Estimated by a model fitted to DFT

alpha-quartz SiO2 (P3221), Ga substituting for Si beside substitutional Cu on the Si sublattice; surrogate HSE06; pair binding energy (Cu_Si(-2) + Ga_Si(-1) → Cu_Si–Ga_Si(-3)) -1.32 eV
HfO2 (Pca21), nearest-neighbor pair of interstitial Cu and a Lu atom occupying a Hf site; estimated HSE06; reaction energy gain for Lu_Hf(-1) + Cu_i(+2) → Lu_Hf–Cu_i(+1) 0.49 eV
MgO (Fm-3m), extra, interstitial nickel atom beside a Cd_Mg substitution; estimated HSE06 (remark: shallow levels aren't counted); energy of the 0/-1 transition above the valence band top 6.18 eV
wurtzite GaN (P63mc), carbon at a gallium site paired with copper substituting for gallium; ML-estimated HSE06 (remark: shallow levels aren't counted); +1/0 charge-state transition energy above the VBM 0.68 eV
cassiterite (SnO2), C_O-W_Sn pair; ML-HSE06 (remark: shallow levels aren't counted); location of ε(+8/+6) above the valence band edge 0.5 eV
Si2N2O (Cmc21), Se_N-H_i complex; ML-predicted HSE06; pair binding energy for a Fermi level at mid-gap 0.71 eV
4H-SiC, vanadium incorporated on the silicon sublattice next to vanadium incorporated on the silicon sublattice; surrogate hybrid DFT (HSE06) (remark: shallow levels aren't counted); E_c − ε(−1/−2) 0.55 eV
β-Ga2O3, Sn replacing a Ga atom beside substitutional Ca on the Ga sublattice; ML-predicted HSE06 (remark: shallow levels aren't counted); E(+1/0) − E_VBM 0.48 eV
zircon-type HfSiO4, substitutional Ta on the Hf site and Al substituting for Si on neighbouring sites; estimated HSE06 (remark: shallow levels aren't counted); thermodynamic +1/0 level above the valence band 0.31 eV
cuprite Cu2O, Re at a Cu site next to a Fe_i interstitial; ML-estimated HSE06; pair binding energy for a Fermi level at the valence band's top -1.38 eV
zinc-blende GaP (F-43m), Ti occupying one Ga site and one H atom in an interstitial position side by side; estimated HSE06 (remark: shallow levels aren't counted); 0/-1 thermodynamic level (from VBM) 1.65 eV
cubic Y2O3, substitutional O on the Y sublattice beside a Nb_Y substitution; ML-HSE06; binding energy (positive if they attract) (Nb_Y(+2) + O_Y(-1) → Nb_Y–O_Y(+1)) 1.43 eV
tetragonal SrTiO3 (I4/mcm), nearest-neighbor pair of a vacant Sr site and Cd substituting for Sr; ML-estimated HSE06; binding energy of the neutral pair 0.13 eV
α-Al2O3, complex of substitutional Mn on the Al site and a single Mn interstitial at nearest-neighbour separation; estimated HSE06 (remark: shallow levels aren't counted); +2/+1 charge-state transition energy above the VBM 2.61 eV
beta-Si3N4 (P63/m), Re_Si-Sr_Si complex; estimated HSE06; fixed-charge binding energy for Re_Si(-1) + Sr_Si(-2) → Re_Si–Sr_Si(-3) -0.59 eV
hexagonal BN, Si on B's site next to interstitial Cr; estimated HSE06; stabilization energy of the pair in Si_B(0) + Cr_i(0) → Si_B–Cr_i(0) 2.16 eV
rhombohedral perovskite LaAlO3, extra, interstitial manganese atom beside a hydrogen atom at an interstitial site; ML-predicted HSE06; defect-pair binding energy for H_i(+1) + Mn_i(+4) → H_i–Mn_i(+5) -0.35 eV
HfZrO4 (Pc), Ca on Zr's site next to Y on Hf's site, an ordered alloy; ML-predicted HSE06 (remark: shallow levels aren't counted); transition level above valence band (-1/-3) 1.43 eV
silicon, P_Si-Na_i pair; ML-estimated HSE06 (remark: shallow levels aren't counted); ε(+2/0) − E_V 0.84 eV
wurtzite AlN, Nb_Al-Y_Al complex; ML-predicted HSE06; complex binding energy with E_F at the conduction band's bottom 0.54 eV
In0.5Ga0.5As, with In and Ga in alternate (001) planes (the real alloy is mostly random), Cd_Ga-Cl_i pair; ML-HSE06; binding energy (positive if they attract) (Fermi level at the conduction band's bottom) 0.08 eV
zinc-blende SiGe, P at a Ge site paired with a Si atom at an interstitial site, an ordered alloy; surrogate HSE06; fixed-charge binding energy (q = +1) 0.54 eV
cubic GaAs, interstitial Cu next to interstitial Ni; ML-estimated HSE06; binding energy, neutral complex from neutral partners 0.25 eV
bixbyite In2O3 (Ia-3), Ti_In substitutional defect in the first coordination shell of Mn at a site normally held by In; ML-estimated HSE06; energy lowering upon pairing, Mn_In(+2) + Ti_In(+1) → Mn_In–Ti_In(+3) -0.49 eV